Machine-learning estimates, not calculations

ML-HSE06 run on wurtzite GaN (P63mc), complex of a single Y atom replacing Ga and the Ga interstitial at nearest-neighbour separation finished: binding energy (positive if they attract) (between neutral defects) = 0.36 eV
ML-predicted HSE06 run on polar orthorhombic HfO2, nearest-neighbor pair of an extra, interstitial N atom and a missing Hf atom finished: binding energy, neutral complex from neutral partners = 5.08 eV
ML-predicted DFT-HSE06 run on 4H-SiC (P63mc), I on C's site next to vanadium (V, which isn't a vacancy) on Si's site finished: complex binding energy (energy released on pairing) for I(C)⁺ + vanadium(Si)⁻ -> (I(C)–vanadium(Si))⁰ = 1.66 eV
ML-HSE06 run on wurtzite AlN, complex of As replacing a N atom and an extra, interstitial Li atom finished: complex binding energy for total charge +3 = -0.61 eV
ML-predicted HSE06 run on bixbyite In2O3, Zr_In-Co_i pair finished: binding energy at E_F = the host's own trapped hole's level = -1.37 eV
ML-estimated HSE06 run on c-Si, Cu on Si's site next to interstitial Na finished: fixed-charge binding energy for Cu_Si(-2) + Na_i(+1) → Cu_Si–Na_i(-1) = 1.15 eV
estimated HSE06 run on β-Si3N4, Sn on the Si sublattice and Be substituting for Si on neighbouring sites finished: binding energy with pair and constituents neutral = 0.45 eV
surrogate HSE06 run on anatase TiO2 (I41/amd), nearest-neighbour pair of substitutional Zn on the Ti site and the Zn-on-Ti substitution finished: association energy for Zn_Ti(0) + Zn_Ti(+1) → Zn_Ti–Zn_Ti(+1) = 0.85 eV
ML-estimated HSE06 run on zinc-blende GaAs (F-43m), nearest-neighbour pair of an extra C atom between lattice sites and Be substituting for Ga finished: complex binding energy with E_F at mid-gap = 0.56 eV
surrogate HSE06 run on monoclinic Ga2O3, 1NN complex of one Zn atom in place of a host Ga atom with the B_Ga substitutional defect finished: charge-neutral pair binding energy = 0.44 eV
estimated HSE06 run on θ-Al2O3, Y_Al-Li_i complex finished: equilibrium binding energy at the valence band's top = -0.1 eV